RaSr2Sb2 (P-4m2); ML-r2SCAN+rVV10 (remark: without LO-TO splitting); highest phonon wavenumber at q = 0 (without LO–TO splitting) 140 cm⁻¹
Ca3In4O9 (R-3m), (01-12) surface; ML-r2SCAN; valence band maximum below the vacuum level 5.2 eV
amorphous Mg59Nb41 oxide; ML-r2SCAN (remark: a learned potential made the glass); ε(0) 17
RuBa3O5 (Pnma), neutral O-site vacancy (V_O), oxygen chemical potential at its upper limit; ML-r2SCAN; formation enthalpy 3.8 eV
Zn3Ag4La2(131) surface (Fmmm); ML-r2SCAN; work function Φ 3.5 eV
In3SiTe2 (Immm), neutral Te-site vacancy (V_Te), tellurium chemical potential at its upper limit; ML-r2SCAN+rVV10; formation enthalpy 1.7 eV
MoSi2O7 (P4/mnc); ML-HSE06; estimated VBM–CBM gap 4.1 eV
PdBi2/ZnO(000-1) interface; ML-r2SCAN; interface energy per unit area 1.1 J/m^2